Machine-learning estimates, not calculations

## Si, migration of the Sb interstitial, 3+ charge state
surrogate r²SCAN results
migration barrier: 1.52 eV

## bixbyite In2O3, migration of the Fe_In–V_In pair, 1- charge state
ML-predicted HSE06 results
migration barrier: 2.3 eV

## α-quartz SiO2, migration of the Br_O–V_O pair, 1+ charge state
estimated HSE06 results
migration barrier: 5.11 eV

## fluorite-type CaF2, migration of the Zr interstitial, 4+ charge state
ML-estimated HSE06 results
migration barrier: 2.87 eV

## Ge, migration of the Cl interstitial, 1- charge state
estimated r²SCAN results
migration barrier: 1.23 eV

## monoclinic ZrO2, migration of the Al interstitial, 1- charge state
estimated HSE06 results
migration barrier: 2.12 eV

## orthorhombic Si2N2O, migration of the P interstitial, neutral charge state
estimated r²SCAN results
migration barrier: 0.87 eV

## monoclinic HfO2, migration of the Re interstitial, 1+ charge state
estimated HSE06 results
migration barrier: 3.23 eV